Surrogate-model predictions

compound, space group, case, theory, remark, result
rhombohedral LaAlO3, -, N occupying one O site next to As occupying one O site, ML-HSE06, shallow levels aren't counted, ε(+1/0) referenced to the valence band edge 2.3 eV
monoclinic ZrO2, -, first-neighbour pair formed by a vacancy left by a missing O atom and an extra F atom between lattice sites, estimated HSE06, -, equilibrium binding energy at the host's own trapped hole's level 0.53 eV
zinc-blende SiGe, -, "Be_Si-Zn_Ge pair, an ordered alloy", estimated HSE06, -, binding energy (positive if they attract) (between neutral defects) -0.45 eV
ZnTe, F-43m, "Si migration by the vacancy mechanism, zinc-blende, on Zn's site, paired with a vacancy of Zn, charge -2", ML-predicted r2SCAN, -, rate-limiting migration barrier 1.65 eV